Estimates, from a fitted model

ML-estimated forbidden gap [eV]
C0.95N0.05, 1.81
Cs2Mo0.94W0.06S3O, 2.49
Tl2Cd0.96Hg0.04GeTe4, 0.72
CuHgAlTe3, 1.12
La0.75Sm0.25YbS3, 1.78
LaFeW3O12, 2.47
K3NdO3, 3.83
In2AsN3, 1.69
Ca0.9Co0.1O, 3.90
InP0.9Sb0.1, 1.12
Li3PSe4, 2.52
Na2In2SnS6, 2.65
Mn2Al2CdP4Cl10, 3.19
V4BS8, 0.35
Si0.15Ge0.85S2, 3.37
AlSmSb2O8, 3.81
TaZnSe2O7, 4.28
Ni(CO)2, 2.62
NaMgP, 1.88
LiFe3O5, 1.91
Ti2Ni3F14, 3.77
BaCu2Ge0.1Sn0.9Se4, 1.61
As3Pb5BrO9, 2.91
CaAl2Se3.68O0.32 [Cccm], 3.91